Task: estimate the ML-r2SCAN+rVV10 result for amorphous Sc0.67Zr0.33O1.67 (remark: a learned potential made the glass).
Answer: E-modulus 141 GPa

Task: estimate the ML-r2SCAN+rVV10 result for amorphous Si40Fe44C16 at 1.929 g/cm³ (remark: a learned potential made the glass).
Answer: E-modulus 149 GPa

Q: What does ML-r2SCAN+rVV10 give for amorphous silicon-nitrogen-hydrogen (49 at.% Si, 5 at.% N and 46 at.% H, mass density 1.936 g cm⁻³) (remark: a learned potential made the glass)?
A: The E-modulus is 59 GPa.

Q: What does ML-r2SCAN+rVV10 give for amorphous Si64Sn28Zn8 oxide (remark: a learned potential made the glass)?
A: The E-modulus is 71 GPa.

Q: What does ML-r2SCAN+rVV10 give for amorphous Hf0.77Ta0.23O2.12 (remark: a learned potential made the glass)?
A: The E-modulus is 139 GPa.

Q: What does ML-DFT (r2SCAN) give for amorphous Fe0.79B0.16Ta0.05 (remark: a learned potential made the glass; the modulus is about 15% above a fully relaxed glass's)?
A: The E-modulus is 166 GPa.

Q: What does ML-r2SCAN+rVV10 give for amorphous Ta37Hf33La30 oxide (remark: a learned potential made the glass)?
A: The E-modulus is 102 GPa.

Task: estimate the ML-DFT (r2SCAN) result for amorphous Fe0.44N0.29B0.27 (remark: a learned potential made the glass; the modulus is about 15% above a fully relaxed glass's).
Answer: E-modulus 178 GPa

Task: estimate the ML-r2SCAN+rVV10 result for amorphous Te0.42S0.25As0.21Ge0.12 (remark: a learned potential made the glass).
Answer: E-modulus 18.5 GPa

Task: estimate the ML-r2SCAN+rVV10 result for amorphous C-Si (9 at.% Si, balance C, mass density 3.483 g cm⁻³) (remark: a learned potential made the glass).
Answer: E-modulus 673 GPa

Task: estimate the ML-r2SCAN+rVV10 result for amorphous Zn0.6In0.28Si0.12O1.26 (remark: a learned potential made the glass).
Answer: E-modulus 94 GPa

Task: estimate the ML-r2SCAN+rVV10 result for amorphous N0.43La0.42C0.1H0.05 (mass density 2.928 g cm⁻³) (remark: a learned potential made the glass).
Answer: E-modulus 129 GPa

Task: estimate the ML-r2SCAN+rVV10 result for amorphous Mg0.49P0.3Ca0.11Al0.1O1.5 (remark: a learned potential made the glass).
Answer: E-modulus 91 GPa

Q: What does ML-r2SCAN+rVV10 give for amorphous Te0.5Ge0.3S0.12P0.08 (remark: a learned potential made the glass)?
A: The E-modulus is 22.7 GPa.

Task: estimate the ML-r2SCAN+rVV10 result for amorphous Bi0.36Ta0.33Ti0.31O1.98 (remark: a learned potential made the glass).
Answer: E-modulus 79 GPa

Task: estimate the ML-r2SCAN+rVV10 result for amorphous Se0.91In0.05S0.04 (remark: a learned potential made the glass).
Answer: E-modulus 12.9 GPa

Task: estimate the ML-r2SCAN+rVV10 result for amorphous Ge32Se40Te28 (remark: a learned potential made the glass).
Answer: E-modulus 18.5 GPa

Q: What does ML-r2SCAN+rVV10 give for amorphous Zr0.48Hf0.44La0.08O1.96 (remark: a learned potential made the glass)?
A: The E-modulus is 136 GPa.

Q: What does ML-r2SCAN+rVV10 give for amorphous La51Te19Ba16Bi14 oxide (remark: a learned potential made the glass)?
A: The E-modulus is 51.1 GPa.

Task: estimate the ML-r2SCAN+rVV10 result for amorphous Te0.71S0.17Sn0.07Si0.05 (remark: a learned potential made the glass).
Answer: E-modulus 19.4 GPa

Task: estimate the ML-DFT (r2SCAN) result for amorphous Al0.51Mo0.27W0.12Ti0.1 (remark: a learned potential made the glass; the modulus is about 15% above a fully relaxed glass's).
Answer: E-modulus 155 GPa

Task: estimate the ML-r2SCAN+rVV10 result for amorphous Si83Ti17 oxynitride with 68% N (remark: a learned potential made the glass).
Answer: E-modulus 182 GPa

Q: What does ML-r2SCAN+rVV10 give for amorphous Si0.43Zr0.41Al0.16O1.92 (remark: a learned potential made the glass)?
A: The E-modulus is 94 GPa.

Q: What does ML-DFT (r2SCAN) give for amorphous Fe58Co26Al9Zr7 (remark: a learned potential made the glass; the modulus is about 15% above a fully relaxed glass's)?
A: The E-modulus is 141 GPa.

Q: What does ML-r2SCAN+rVV10 give for amorphous In0.66Li0.21W0.13O1.48 (remark: a learned potential made the glass)?
A: The E-modulus is 92 GPa.

Q: What does ML-r2SCAN+rVV10 give for amorphous Sn0.44Zn0.28Ga0.19Al0.09O1.58 (remark: a learned potential made the glass)?
A: The E-modulus is 122 GPa.

Task: estimate the ML-r2SCAN+rVV10 result for amorphous Al39Co61 at 2.475 g/cm³ (remark: a learned potential made the glass).
Answer: E-modulus 185 GPa

Q: What does ML-DFT (r2SCAN) give for amorphous Co0.71P0.19C0.06B0.04 (remark: a learned potential made the glass; the modulus is about 15% above a fully relaxed glass's)?
A: The E-modulus is 169 GPa.

Task: estimate the ML-r2SCAN+rVV10 result for amorphous Ti56Te33Se11 (remark: a learned potential made the glass).
Answer: E-modulus 62 GPa

Task: estimate the ML-r2SCAN+rVV10 result for amorphous B72Si16Te7Hf5 oxide (remark: a learned potential made the glass).
Answer: E-modulus 35.0 GPa

Q: What does ML-r2SCAN+rVV10 give for amorphous Si49B44Ta7 oxide (remark: a learned potential made the glass)?
A: The E-modulus is 44.1 GPa.

Task: estimate the ML-r2SCAN+rVV10 result for amorphous Te0.39Sb0.32Se0.15Ge0.14 (remark: a learned potential made the glass).
Answer: E-modulus 22.1 GPa